Estimated by a model fitted to DFT

Compound	Space group	Case	Functional	Remark	Result
h-BN	P6_3/mmc, #194	defect pair of silicon on the boron site and niobium on the boron site	ML-HSE06	-	Eb (Nb_B^{0} + Si_B^{-} -> (Nb_B–Si_B)^{-}, positive means attraction) 1.38 eV
wurtzite AlN	-	defect pair of strontium on the aluminum site and beryllium on the aluminum site	ML-HSE06	shallow levels aren't counted	(2+/+) charge transition level above the VBM 0.01 eV